Estimated by a model fitted to DFT

| Formula | Space group | Case | Method | Remark | Result |
|---|---|---|---|---|---|
| ZnSe | - | Re_{Zn}–Ge_{Zn} complex | ML-estimated HSE | shallow levels aren't counted | ε(+1/+3) − E_v 0.98 eV |
| bixbyite In2O3 | - | Fe_{i}–F_{i} complex | ML-predicted HSE | shallow levels aren't counted | ε(+1/+2) − E_v 0.96 eV |
| cubic Sc2O3 | #206 | Cr_{i}–Zr_{Sc} complex | ML-estimated HSE | shallow levels aren't counted | ε(+1/+2) − E_v 3.77 eV |
| GaAs | - | V_{As}–Zr_{Ga} complex | estimated HSE | shallow levels aren't counted | ε(0/+2) − E_v 0.43 eV |
| InP | - | Be_{i}–S_{P} complex | ML-estimated HSE | shallow levels aren't counted | ε(+1/+3) − E_v 0.78 eV |
| C | Fd-3m | Se on C's site next to interstitial H | ML-predicted HSE | shallow levels aren't counted | ε(0/+1) − E_v 4.23 eV |
| rutile TiO2 | - | Y_{Ti}–Ga_{Ti} complex | ML-predicted HSE | shallow levels aren't counted | ε(−2/0) − E_v 0.64 eV |
| monoclinic HfO2 | #14 | Zr_{Hf}–Si_{O} complex | surrogate HSE | shallow levels aren't counted | ε(+2/+4) − E_v 2.66 eV |
| hexagonal GeO2 | - | Mg_{Ge}–I_{O} complex | ML-estimated HSE | shallow levels aren't counted | ε(0/+1) − E_v 2.76 eV |
| zinc-blende SiGe | F-43m | Sb on Si's site next to interstitial F, an ordered alloy | ML-HSE | shallow levels aren't counted | ε(0/+2) − E_v 0.01 eV |
| monoclinic ZrO2 | P21/c | Ba on Zr's site next to interstitial Na | ML-predicted HSE | shallow levels aren't counted | ε(−1/+1) − E_v 1.45 eV |
| α-Al2O3 | - | Be_{i}–C_{O} complex | surrogate HSE | shallow levels aren't counted | ε(+1/+2) − E_v 2.2 eV |